lead(111)/yttrium orthoaluminate (010)
functional: ML-r2SCAN+rVV10 with HSE06 band edges
electron barrier: 3.70 eV

ZrZn$_2$GeN$_4$ (P2$_1$/c), Zn-site Al (Al$_{Zn}$), in the growth that favours it most
functional: ML-r2SCAN with HSE06 band edges
remark: further charges may be stable
formation energy with Fermi level in mid gap: 0.20 eV

W$_2$AgCs$_3$S$_8$ (P$\bar{3}$m1)
functional: ML-HSE06+D3
formation energy: -0.92 eV per atom

Sc3TiV8Fe3O31 (P21)
functional: ML-r2SCAN+U
electron effective mass: 16.3 electron masses